- I-42d CuGaSe2(103) on F-43m CuCl(100): ML-r2SCAN+rVV10 with HSE06 band edges hole barrier from CuGaSe2 into CuCl 0.23 eV
- TePt5 [F-43m]: ML-r²SCAN shear elastic modulus 43.1 GPa
- Si3Ge(112) (P-4m2) [diamond structure (110)] grown on WSe2(0001) (P63/mmc): ML-r2SCAN+rVV10 (remark: this method failed a lab check) interface separation energy 0.31 J m⁻²
- HfY gate on amorphous SiO2: ML-r²SCAN (remark: a learned potential made the glass) work of separation W_sep without relaxation 3.14 J m⁻²